Surrogate-model predictions

Ag (100) [Fm-3m] grown on GeO2 (10-10) [P3121] | ML-predicted r²SCAN+rVV10 (remark: this method failed a lab check: work of separation) | work per unit area to separate the interface into two free surfaces: 1.8 J/m^2
Cs2P3 (111) [Fmmm] grown on KCuO2 (010) [Cmcm] | ML-predicted r²SCAN+rVV10 | work per unit area to separate the interface into two free surfaces: 0.47 J/m^2